Estimated by a model fitted to DFT

According to surrogate HSE06 hybrid DFT, Ru on Ge's site next to interstitial Li in zinc-blende SiGe (F-43m) (an ordered alloy) (remark: shallow levels aren't counted) has a charge-state transition level (0/−1) referenced to the VBM of 1.05 eV.

According to estimated HSE06 hybrid DFT, O on Se's site next to Si on W's site in 2H-WSe2 (P63/mmc) (remark: shallow levels aren't counted) has a charge-state transition level (0/−1) referenced to the VBM of 0.39 eV.

At the surrogate HSE06 hybrid DFT level, Zr on Hf's site next to interstitial Cr in HfO2 (Pca21) (remark: shallow levels aren't counted) shows a charge-state transition level (0/−1) referenced to the VBM of 4.95 eV.

At the ML-estimated HSE06 hybrid DFT level, a Naᵢ-V_Al pair in wurtzite aluminium nitride (#186) (remark: shallow levels aren't counted) shows a charge-state transition level (0/−1) referenced to the VBM of 1.68 eV.

At the surrogate HSE06 hybrid DFT level, P on O's site next to interstitial Li in wurtzite ZnO (P63mc) (remark: shallow levels aren't counted) shows a charge-state transition level (+2/+1) referenced to the VBM of 0.66 eV.

At the ML-HSE06 hybrid DFT level, a Ge_Si-Al_Si pair in 3C-carborundum (#216) (remark: shallow levels aren't counted) shows a charge-state transition level (0/−1) referenced to the VBM of 0.26 eV.

According to surrogate HSE06 hybrid DFT, Be on Ga's site next to Si on O's site in beta-Ga2O3 (C2/m) (remark: shallow levels aren't counted) has a charge-state transition level (+3/+1) referenced to the VBM of 2.75 eV.

According to ML-estimated HSE06 hybrid DFT, Si on Hf's site next to interstitial F in HfZrO4 (Pc) (an ordered alloy) (remark: shallow levels aren't counted) has a charge-state transition level (0/−1) referenced to the VBM of 1.3 eV.

At the ML-estimated HSE06 hybrid DFT level, a Liᵢ-V_La pair in A-type lanthanum(III) oxide (remark: shallow levels aren't counted) shows a charge-state transition level (0/−2) referenced to the VBM of 1.41 eV.

At the ML-HSE06 hybrid DFT level, a Ta_Al-Nb_Al pair in theta-aluminium oxide (#12) (remark: shallow levels aren't counted) shows a charge-state transition level (+4/+3) referenced to the VBM of 2.3 eV.

According to ML-HSE06 hybrid DFT, a Cᵢ-S_O pair in monoclinic zirconium oxide (#14) (remark: shallow levels aren't counted) has a charge-state transition level (+1/0) referenced to the VBM of 2.96 eV.

At the ML-HSE06 hybrid DFT level, a Hᵢ-Gaᵢ pair in wurtzite gallium mononitride (remark: shallow levels aren't counted) shows a charge-state transition level (+2/0) referenced to the VBM of 2.55 eV.

According to surrogate HSE06 hybrid DFT, an O_Si-Mg_Si pair in alpha-quartz silicon(IV) oxide (#154) (remark: shallow levels aren't counted) has a charge-state transition level (0/−1) referenced to the VBM of 2.63 eV.